Crystal, Functional, Remark, ΔEf [eV atom⁻¹]
amorphous zirconium aluminum oxide (Zr0.64Al0.36O1.82), ML-r2SCAN+rVV10, a learned potential made the glass, -3.52
"amorphous SiKON (32.1 at.% Si, 11.9 at.% K, 27.4 at.% O and 28.5 at.% N)", ML-r2SCAN+rVV10, a learned potential made the glass, -1.87
"amorphous Se-Ag-Te-In (16 at.% Ag, 16 at.% Te and 9 at.% In, balance Se)", ML-r2SCAN+rVV10, a learned potential made the glass, -0.07
amorphous scandium niobium hafnium oxide (Sc0.44Nb0.41Hf0.15O1.985), ML-r2SCAN+rVV10, a learned potential made the glass, -3.37
amorphous Sn-Zr-Ge-O (cation ratio Sn:Zr:Ge = 73:24:3), ML-r2SCAN+rVV10, a learned potential made the glass, -2.19
amorphous titanium aluminum niobium oxide (Ti0.45Al0.29Nb0.26O1.985), ML-r2SCAN+rVV10, a learned potential made the glass, -3.14
amorphous Si58B31Ge11 oxynitride with 24% N, ML-r2SCAN+rVV10, a learned potential made the glass, -2.21
amorphous silicon niobium lanthanum oxide (Si0.72Nb0.16La0.12O2.02), ML-r2SCAN+rVV10, a learned potential made the glass, -3.04
"amorphous Y-Te-P (30 at.% Te and 15 at.% P, balance Y)", ML-r2SCAN+rVV10, a learned potential made the glass, -1.22
amorphous lanthanum titanium oxide (La0.85Ti0.15O1.575), ML-r2SCAN+rVV10, a learned potential made the glass, -3.67
amorphous hafnium calcium lanthanum oxide (Hf0.63Ca0.24La0.13O1.695), ML-r2SCAN+rVV10, a learned potential made the glass, -3.67
"amorphous SiCaON (37.7 at.% Si, 2.8 at.% Ca, 22 at.% O and 37.5 at.% N)", ML-r2SCAN+rVV10, a learned potential made the glass, -1.72
amorphous Zr71Al29 oxynitride with 50% N, ML-r2SCAN+rVV10, a learned potential made the glass, -2.50
"amorphous ZrMgHfON (15.2 at.% Zr, 12.9 at.% Mg, 10.9 at.% Hf, 53.1 at.% O and 7.9 at.% N)", ML-r2SCAN+rVV10, a learned potential made the glass, -3.20
amorphous Y40Zr34La26 oxide, ML-r2SCAN+rVV10, a learned potential made the glass, -3.76
"amorphous Sb-Se-Y (22 at.% Se and 15 at.% Y, balance Sb)", ML-r2SCAN+rVV10, a learned potential made the glass, -0.40
amorphous Nb90Ti10 oxide, ML-r2SCAN+rVV10, a learned potential made the glass, -2.88
"amorphous Ge-S-Te-Sb (34 at.% S, 19 at.% Te and 10 at.% Sb, balance Ge)", ML-r2SCAN+rVV10, a learned potential made the glass, -0.09
amorphous lutetium niobium oxide (Lu0.78Nb0.22O1.72), ML-r2SCAN+rVV10, a learned potential made the glass, -3.56
"amorphous Si-Se-Ge (40 at.% Se and 18 at.% Ge, balance Si)", ML-r2SCAN+rVV10, a learned potential made the glass, -0.11
amorphous Al92Ta8 oxide, ML-r2SCAN+rVV10, a learned potential made the glass, -3.21
"amorphous LaAlTiYON (17.4 at.% La, 8.5 at.% Al, 7.3 at.% Ti, 7.3 at.% Y, 50 at.% O and 9.5 at.% N)", ML-r2SCAN+rVV10, a learned potential made the glass, -3.27
amorphous titanium tantalum zinc oxide (Ti0.56Ta0.26Zn0.18O1.95), ML-r2SCAN+rVV10, a learned potential made the glass, -3.00
"amorphous W-Ni-Co (46 at.% Ni and 4 at.% Co, balance W)", ML-r2SCAN, a learned potential made the glass, 0.23
"amorphous Co-B-Zr (27 at.% B and 16 at.% Zr, balance Co)", ML-r2SCAN, a learned potential made the glass, -0.16
amorphous zinc silicon lanthanum oxide (Zn0.37Si0.34La0.29O1.485), ML-r2SCAN+rVV10, a learned potential made the glass, -2.85
amorphous aluminum titanium germanium oxide (Al0.45Ti0.35Ge0.2O1.775), ML-r2SCAN+rVV10, a learned potential made the glass, -2.92
"amorphous BLaSiON (26 at.% B, 16 at.% La, 3.7 at.% Si, 22.3 at.% O and 32 at.% N)", ML-r2SCAN+rVV10, a learned potential made the glass, -2.01
amorphous hafnium magnesium silicon oxide (Hf0.65Mg0.27Si0.08O1.73), ML-r2SCAN+rVV10, a learned potential made the glass, -3.51
amorphous scandium hafnium barium oxide (Sc0.48Hf0.37Ba0.15O1.61), ML-r2SCAN+rVV10, a learned potential made the glass, -3.69
"amorphous Hf-N (23 at.% N, balance Hf, density 2.260 g/cm³)", ML-r2SCAN+rVV10, a learned potential made the glass, -0.70
"amorphous Sn-S-Si (9 at.% S and 4 at.% Si, balance Sn)", ML-r2SCAN+rVV10, a learned potential made the glass, 0.08